ML estimates for materials that may not exist (not simulated directly)

[ML-r2SCAN+rVV10] cubic Mo(110)/tetragonal TaNi2(001): contact potential = -0.48 eV